Estimates, from a fitted model

# ML-estimated modulus of compression [GPa]
KAlS2 = 26.9
Ba1.88Cu3O6.85Sr0.12Y = 111
Dy2Ti2S7 = 87
strontium nitride = 61
BaBi = 29.9
Sm1.97Bi0.03Ir2O7 = 199
VBO4 = 34.4
Ni3As = 177
Bi2O7PSm = 92
NaLuSn = 46.9
Ti3Pt0.18Au0.82 = 151
Ho2Zr2O7 [Fd-3m] = 170
DyNO4 = 88
Al1.94In0.06SiO5 = 168
Ca0.75Ba0.25MgAsF = 56
barium gallate = 82
Lu4Pt2WO13 = 180
Cs6PrBi4ICl22 = 13.7
Cs0.93Li0.07Ru4O8 [I4/m] = 134
KNiHICl3 = 15.0
Sn3Ni2 = 109
Co2W3N = 350
NdSmO3 = 143
Ir2F5.7H0.3 = 53